Predictions of a model fitted to DFT for possibly hypothetical materials (not first-principles results)

* amorphous gallium-germanium-antimony-sulfur (12 at.% Ga, 47 at.% Ge, 3 at.% Sb and 38 at.% S): an ML model of a learned potential density 4.04 g/cm³
* a-Mg22.1La12.9Ta6.7O58.2: an ML model of a learned potential density 5.43 g/cm³
* amorphous germanium-arsenic-sulfur (39 at.% Ge, 30 at.% As and 31 at.% S): an ML model of a learned potential density 4.04 g/cm³
* amorphous Sb51Mg49 oxynitride with 38% N: an ML model of a learned potential density 4.41 g/cm³
* amorphous As58Sc33Ti9 oxide: an ML model of a learned potential density 3.73 g/cm³
* amorphous gallium-germanium-tellurium (4 at.% Ga, 27 at.% Ge and 69 at.% Te): an ML model of a learned potential density 5.31 g/cm³
* amorphous gallium-germanium-antimony-sulfur (19 at.% Ga, 3 at.% Ge, 8 at.% Sb and 70 at.% S): an ML model of a learned potential density 3.08 g/cm³
* a-Ga34.4Al5.6O60: an ML model of a learned potential density 4.12 g/cm³
* amorphous Si72La28 oxynitride with 20% N: an ML model of a learned potential density 3.74 g/cm³
* a-Si27.7Al4.2Mg3.2O64.9: an ML model of a learned potential density 2.28 g/cm³
* amorphous germanium-arsenic-tellurium-selenium (9 at.% Ge, 51 at.% As, 28 at.% Te and 12 at.% Se): an ML model of a learned potential density 4.89 g/cm³
* a-Si18Al10.7Sr9.6O61.7: an ML model of a learned potential density 3.01 g/cm³
* amorphous silicon-antimony-tellurium (23 at.% Si, 20 at.% Sb and 57 at.% Te): an ML model of a learned potential density 4.81 g/cm³
* a-Al20.9Si10.7Sr7.9O60.6: an ML model of a learned potential density 3.04 g/cm³
* amorphous gallium-germanium-tellurium-selenium (12 at.% Ga, 12 at.% Ge, 64 at.% Te and 12 at.% Se): an ML model of a learned potential density 5.25 g/cm³
* amorphous Si78Y13La9 oxynitride with 39% N: an ML model of a learned potential density 3.44 g/cm³